Estimated by a model fitted to DFT

When Mn2Au(110) (I4/mmm) on a BeO(11-20) (P63mc) substrate is calculated with ML-predicted r²SCAN+rVV10 (remark: this method failed a lab check: work of separation), the interface separation energy is 0.77 J/m².
When Pt(110) (Fm-3m) on a WN(0001) (P-6m2) substrate is calculated with ML-predicted r²SCAN+rVV10, the interface separation energy is 5.96 J/m².